Estimates, from a fitted model

Table. ML-estimated thermal conductivity λ [W/(m K)].
CdBiSeCl₂: 0.59
Zr₃ScGe₂ (I4mm, no. 107): 15.0
Sr₃Mo₂Rh₃Cl₃O₁₀: 2.13
TmGaTe₂Ag₂S₂: 0.52
KCaF₃: 4.44
Sr₃Ta₂ZnO₉: 2.32
Zr₄SiNi: 9.7
V3ZnS6: 2.63
Ag₃SbSe₃: 0.258
EuCoO3: 5.9
Ho₁.₉₉Ni₀.₀₁O₃: 8.5
Ca₄GdFe₃O₁₀: 3.44
Ag₃NbSe₀.₁S₃.₉: 0.88
CoBr: 3.02
Ba₃GdRhO₆: 1.39
Se₄SnTl₂Zn (I-4, no. 82): 0.54
Ca₄DySc₃O₁₀: 1.99
CuCo₀.₆₇Sn₁.₃₃S₄ (Fd-3m, no. 227): 1.15
InSnTe₃: 0.56
KBiTe2: 0.78
BaCuO₂: 2.77
FeSmSO: 2.35
CuGeSe₂: 3.12